ML-HSE predicts that Al4AsP3 [P-1] has an estimated electronic band gap of 2.12 eV.
ML-HSE gives O$_5$SbV [No. 129] an estimated electronic band gap of 3.24 eV.
ML-GW (G0W0 from r²SCAN) gives rubidium tin trichloride (RbSnCl$_3$) [No. 62] an estimated electronic band gap of 4.36 eV.
ML-HSE gives Al$_3$In$_{14}$Y$_6$ [No. 143] an estimated electronic band gap of 0.00 eV.
ML-HSE06+D3 predicts that Cs2NdTbTe4 [Pmma] (remark: 4f levels left out) has an estimated electronic band gap of 1.83 eV.
ML-HSE gives AgPo [Fm-3m] an estimated electronic band gap of 0.00 eV.
ML-HSE gives PtRbS$_4$U [No. 8] an estimated electronic band gap of 1.31 eV.
ML-HSE predicts that Al$_5$B$_5$O$_{17}$PbSr [No. 2] has an estimated electronic band gap of 5.96 eV.
ML-HSE predicts that Ge$_3$Hf$_2$Te [No. 15] has an estimated electronic band gap of 0.00 eV.
ML-HSE gives Cu$_2$La$_2$SSe$_3$ [No. 4] an estimated electronic band gap of 1.81 eV.
ML-HSE gives La$_3$N$_3$O$_2$Sn [No. 42] an estimated electronic band gap of 2.28 eV.
ML-HSE predicts that CoF$_{10}$Se$_4$Si [No. 5] has an estimated electronic band gap of 1.69 eV.